Hf5MoN6 [C2/m] was studied in ML-DFT-r2SCAN, where its Poisson coefficient equals 0.27.
Ti7Nb19SnSe36S14 [Pmn2_1] was studied in ML-DFT-r2SCAN, where its Poisson coefficient equals 0.24.